Output of a DFT surrogate for materials that may not exist (not calculations)

tetragonal K₃LaP₂ (space group I4̄2m), at 300 K; ML-r2SCAN+rVV10; phonon thermal conductivity of the isotopically pure crystal 1.18 W/(m K)
orthorhombic CdCu₂O₂S₂Sn (space group Fmm2), at 300 K; ML-r2SCAN+rVV10; phonon thermal conductivity of the isotopically pure crystal 3.17 W/(m K)
tetragonal As₂BaBe₁₁P₆ (space group I4̄m2), temperature: 300; ML-r2SCAN+rVV10; isotropic average of the lattice thermal conductivity tensor at 300 K without isotopic disorder (phonon Boltzmann equation, r2SCAN meta-GGA) 8.4 W/(m K)
Hg2SrTe3 (space group Cc); ML-r2SCAN+rVV10; isotropic average of the lattice thermal conductivity tensor at 300 K without isotopic disorder (phonon Boltzmann equation, r2SCAN meta-GGA) 0.246 W/(m K)
hexagonal Mg₂Se₈Sn₃ (space group P6₃mc), at 300 K; ML-r2SCAN; phonon thermal conductivity of the isotopically pure crystal 2.93 W/(m K)
orthorhombic Cs₃PS₄ (space group Pnma); ML-r2SCAN; isotropic average of the lattice thermal conductivity tensor at 300 K without isotopic disorder (phonon Boltzmann equation, r2SCAN meta-GGA) 0.34 W/(m K)
monoclinic Ag₂Br₆CeCl₆MgTe (space group C2/m), temperature: 300; ML-r2SCAN+D4; isotropic average of the lattice thermal conductivity tensor at 300 K without isotopic disorder (phonon Boltzmann equation, r2SCAN meta-GGA) 0.49 W/(m K)
Zr3N4 (space group Fd-3m), at 300 K; ML-r2SCAN; phonon thermal conductivity of the isotopically pure crystal 8.8 W/(m K)
monoclinic CaSe₂Te₂Y₂ (space group Pm), at 300 K; ML-r2SCAN+rVV10; phonon thermal conductivity of the isotopically pure crystal 3.21 W/(m K)
cubic Ca₂F₆Mg₂O (space group Fd3̄m), at 300 K; ML-r2SCAN; phonon thermal conductivity of the isotopically pure crystal 5.5 W/(m K)
rhombohedral Ba₄HfSe₆ (space group R3̄c), at 300 K; ML-r2SCAN+rVV10; phonon thermal conductivity of the isotopically pure crystal 1.22 W/(m K)
cubic Er₂S₇Tc₂ (space group Fd3̄m), at 300 K; ML-r2SCAN; phonon thermal conductivity of the isotopically pure crystal 1.98 W/(m K)
LiYSnWO6 (space group P21), at 300 K; ML-r2SCAN; phonon thermal conductivity of the isotopically pure crystal 1.96 W/(m K)
BaY2O4 (space group Fd-3m), at 300 K; ML-r2SCAN; phonon thermal conductivity of the isotopically pure crystal 8.9 W/(m K)
YGa3O6 (space group C2/c), temperature: 300; ML-r2SCAN; isotropic average of the lattice thermal conductivity tensor at 300 K without isotopic disorder (phonon Boltzmann equation, r2SCAN meta-GGA) 6.2 W/(m K)
ZnAl2O4 (space group Fd-3m), at 300 K; ML-r2SCAN; phonon thermal conductivity of the isotopically pure crystal 30.1 W/(m K)